Predictions of a model fitted to DFT for real and hypothetical materials

## PuAl8Si3O12 in P-3
ML-DFT-r2SCAN results
hole effective mass along the c axis: 8.5 m_e

## Cs2In3PuO12 in R-3m
ML-DFT-r2SCAN results
hole effective mass along the c axis: 5.1 m_e